Task: estimate the ML-r²SCAN result for SnZn6Ta in P4/mmm.
Answer: ΔH_f 0.03 eV atom⁻¹

Q: What does ML-r²SCAN give for PtRhHo in P-62m?
A: The Drude plasma energy ħΩ_p is 3.23 eV.

Task: estimate the ML-r²SCAN result for P2NiH6 in Immm.
Answer: ΔH_f -0.05 eV atom⁻¹

Task: estimate the ML-r2SCAN+rVV10 result for Fm-3m CaS(100) on Imma SiB3(100) (remark: this method failed a lab check).
Answer: work of interfacial separation 1.22 J/m²